# Values estimated by a neural network

ML-r2SCAN run on Au3Hf (P3m1), (10-10) slab finished: work function = 4.9 eV
ML-r2SCAN+rVV10 run on amorphous germanium-tellurium-sulfur (18 at.% Ge, 19 at.% Te and 63 at.% S) (remark: a learned potential made the glass) finished: density = 3.2 g/cm³